Estimates from a network trained on simulations for real and hypothetical materials (not first-principles results)

ML-r2SCAN+rVV10 gives a-TiO₂-Al₂O₃-HfO₂ (molar ratio 83.8:11.7:4.5) (remark: a learned potential made the glass) a mass per unit volume of 4.07 g/cc.